Compound, Space group, Functional, Single-crystal elastic constant C13 [GPa]
Ba2CoGa2, P-1, ML-r2SCAN, 16